Estimated by a model fitted to DFT

alpha-Al₂O₃ in No. 167, vacancy-Cd pair (V_O–Cd_Al) by ML-estimated HSE06 (remark: shallow levels aren't counted) => (1-/2-) defect level above the top of the valence band 8.02 eV
α-GaN, Re-Cl pair (Re_Ga–Cl_N) by ML-estimated HSE06 (remark: shallow levels aren't counted) => (3+/2+) defect level above the top of the valence band 1.15 eV
4H-SiC, P-Al pair (P_Si–Al_C) by surrogate HSE06 (remark: shallow levels aren't counted) => (1+/0) defect level above the top of the valence band 0.9 eV
hexagonal La2O3 in P-3m1, B on La's site next to In on La's site by estimated HSE06 (remark: shallow levels aren't counted) => (2-/4-) defect level above the top of the valence band 4.8 eV
c-Si, S-Li pair (S_Si–Li_Si) by surrogate HSE06 (remark: shallow levels aren't counted) => (0/1-) defect level above the top of the valence band 1.06 eV
rutile (TiO₂), Ga-C pair (Ga_Ti–C_O) by surrogate HSE06 (remark: shallow levels aren't counted) => (5+/3+) defect level above the top of the valence band 2.09 eV
baddeleyite-type HfO₂, Hf-Al pair (Hfᵢ–Al_Hf) by ML-predicted HSE06 (remark: shallow levels aren't counted) => (3+/2+) defect level above the top of the valence band 3.8 eV
zincblende GaSb in No. 216, N-N pair (N_Sb–N_Sb) by estimated HSE06 (remark: shallow levels aren't counted) => (0/2-) defect level above the top of the valence band 0.74 eV
w-AlN, O-O pair (O_N–O_N) by ML-HSE06 (remark: shallow levels aren't counted) => (0/2-) defect level above the top of the valence band 5.57 eV
rutile SnO₂, P-Ca pair (P_Sn–Ca_Sn) by estimated HSE06 (remark: shallow levels aren't counted) => (0/1-) defect level above the top of the valence band 1.09 eV
quartz (SiO₂) in No. 154, Ge-Cu pair (Ge_Si–Cu_Si) by ML-predicted HSE06 (remark: shallow levels aren't counted) => (1+/0) defect level above the top of the valence band 0.26 eV
ZnTe in F-43m, vacancy of Te next to interstitial C by surrogate HSE06 (remark: shallow levels aren't counted) => (1-/2-) defect level above the top of the valence band 1.72 eV
InGaZnO₄ in No. 10, Sr-N pair (Sr_Zn–N_O), an ordered alloy by ML-HSE06 (remark: shallow levels aren't counted) => (5+/4+) defect level above the top of the valence band 0.31 eV
monoclinic ZrO₂, W-Ti pair (W_Zr–Ti_Zr) by ML-predicted HSE06 (remark: shallow levels aren't counted) => (1-/2-) defect level above the top of the valence band 4.93 eV
tungstenite (WS₂) in No. 194, Sr-Be pair (Sr_W–Be_W) by ML-HSE06 (remark: shallow levels aren't counted) => (0/1-) defect level above the top of the valence band 0.52 eV
zincblende GaAs, Nb-Cl pair (Nb_Ga–Cl_As) by ML-estimated HSE06 (remark: shallow levels aren't counted) => (2+/1+) defect level above the top of the valence band 0.91 eV